Machine-learning estimates, not calculations

Pa-3 PdSb2(100) on I4/mmm Ca4As2O(001) / ML-predicted r2SCAN+rVV10 (remark: this method failed a lab check: work of separation) / ideal work of separation: 1.05 J m-2